Estimated by a model fitted to DFT

Pm-3m KZnF3(110)/P6_3/mmc CaIn2P2(10-10) junction | ML-r2SCAN+rVV10 | work of separation 0.5 J m⁻²
Pm-3m HfIr3(100)/C2/c Cu6Sn5(001) junction | ML-r2SCAN+rVV10 | work of separation 3.8 J m⁻²
Pna2_1 ZnSiN2(100)/Immm LiC(101) junction | ML-r2SCAN+rVV10 | work of separation 1.6 J m⁻²
Fm-3m ThN(111) on P-3m1 Ho2O2Se(0001) | ML-r2SCAN+rVV10 (remark: this method failed a lab check: work of separation) | work of separation 3 J m⁻²
P63/mmc Ru(10-10) on P4/mmm Ba2Nb5O9(001) | ML-r2SCAN+rVV10 | work of separation 2.6 J m⁻²
P4_2/mnm MoO2(101)/P-6m2 WN(0001) junction | ML-r2SCAN+rVV10 | work of separation 3.7 J m⁻²
Pm-3m TlBr(110)/Pbam Ca2SnO4(101) junction | ML-r2SCAN+rVV10 | work of separation 0.7 J m⁻²
P4/mmm TiAl(110)/Fm-3m Au(111) junction | ML-r2SCAN+rVV10 | work of separation 3.2 J m⁻²
I4/mmm MoSi2(101)/Fddd Sc2Te3(001) junction | ML-r2SCAN+rVV10 (remark: this method failed a lab check: work of separation) | work of separation 1 J m⁻²
Fm-3m Cu(100)/Pm-3m PrB6(111) junction | ML-r2SCAN+rVV10 | work of separation 2.3 J m⁻²
Pnma Cs2S(001)/F-43m InP(100) junction | ML-r2SCAN+rVV10 | work of separation 0.6 J m⁻²
GaN(10−10) (wurtzite type)–V(110) interface | ML-r2SCAN+rVV10 (remark: this method failed its lab check) | work of separation 3.4 J m⁻²
SnO2(100) (rutile type)–Pb(001) interface | ML-r2SCAN+rVV10 (remark: this method failed a lab check: a work of adhesion's change between two substrates) | work of separation 0.7 J m⁻²
Pm-3m K3AuO(110)/Pnnm RuSb2(110) junction | ML-r2SCAN+rVV10 | work of separation 0.9 J m⁻²
Pa-3 MgTe2(100)/Immm K2PtS2(001) junction | ML-r2SCAN+rVV10 | work of separation 0.3 J m⁻²
R-3m CaCN2(11-20)/P-4m2 AlGaAs2(100) [zincblende (110)] junction | ML-r2SCAN+rVV10 | work of separation 1.2 J m⁻²